ML-HSE06 + spin-orbit coupling predicts that the Hg$_{0.4375}$Mg$_{0.5625}$S/In$_{0.4375}$Ga$_{0.5625}$P interface, coherently strained to (110)-oriented Ge (remark: this method failed a lab check) has a valence-band edge of Hg$_{0.4375}$Mg$_{0.5625}$S above that of In$_{0.4375}$Ga$_{0.5625}$P of -0.92 eV. ML-HSE06 + spin-orbit coupling gives the In$_{0.125}$Al$_{0.5625}$Ga$_{0.3125}$P/In$_{0.0625}$Al$_{0.9375}$As$_{0.5625}$Sb$_{0.4375}$ interface, coherently strained to (110)-oriented InP (remark: this method failed a lab check) a valence-band edge of In$_{0.125}$Al$_{0.5625}$Ga$_{0.3125}$P above that of In$_{0.0625}$Al$_{0.9375}$As$_{0.5625}$Sb$_{0.4375}$ of -0.43 eV. ML-HSE06 + spin-orbit coupling gives the AlAs$_{0.875}$P$_{0.125}$/Al$_{0.4375}$Ga$_{0.5625}$As$_{0.9375}$Sb$_{0.0625}$ interface, coherently strained to (001)-oriented GaAs (remark: this method failed a lab check) a valence-band edge of AlAs$_{0.875}$P$_{0.125}$ above that of Al$_{0.4375}$Ga$_{0.5625}$As$_{0.9375}$Sb$_{0.0625}$ of -0.53 eV. ML-HSE06 + spin-orbit coupling predicts that the In$_{0.25}$Ga$_{0.75}$As$_{0.75}$Sb$_{0.25}$/AlAs$_{0.75}$Sb$_{0.25}$ interface, coherently strained to (110)-oriented GaAs (remark: this method failed a lab check) has a valence-band edge of In$_{0.25}$Ga$_{0.75}$As$_{0.75}$Sb$_{0.25}$ above that of AlAs$_{0.75}$Sb$_{0.25}$ of 0.58 eV. ML-HSE06 + spin-orbit coupling gives the Al$_{0.5625}$Ga$_{0.4375}$As/In$_{0.1875}$Al$_{0.6875}$Ga$_{0.125}$As$_{0.375}$Sb$_{0.625}$ interface, coherently strained to (001)-oriented InP (remark: this method failed a lab check) a valence-band edge of Al$_{0.5625}$Ga$_{0.4375}$As above that of In$_{0.1875}$Al$_{0.6875}$Ga$_{0.125}$As$_{0.375}$Sb$_{0.625}$ of -0.46 eV. ML-HSE06 + spin-orbit coupling predicts that In0.8125Ga0.1875As/Al0.5Ga0.5As0.375Sb0.625 on InP(001) (remark: this method failed a lab check) has a valence-band edge of In$_{0.8125}$Ga$_{0.1875}$As above that of Al$_{0.5}$Ga$_{0.5}$As$_{0.375}$Sb$_{0.625}$ of -0.23 eV. ML-HSE06 + spin-orbit coupling predicts that the Hg$_{0.6875}$Zn$_{0.3125}$Se$_{0.0625}$Te$_{0.9375}$/CdTe interface, coherently strained to (001)-oriented CdTe (remark: this method failed a lab check) has a valence-band edge of Hg$_{0.6875}$Zn$_{0.3125}$Se$_{0.0625}$Te$_{0.9375}$ above that of CdTe of 0.38 eV. ML-HSE06 + spin-orbit coupling gives the In$_{0.6875}$Al$_{0.3125}$P/GaAs$_{0.75}$Sb$_{0.25}$ interface, coherently strained to (110)-oriented GaP (remark: this method failed a lab check) a valence-band edge of In$_{0.6875}$Al$_{0.3125}$P above that of GaAs$_{0.75}$Sb$_{0.25}$ of -0.94 eV.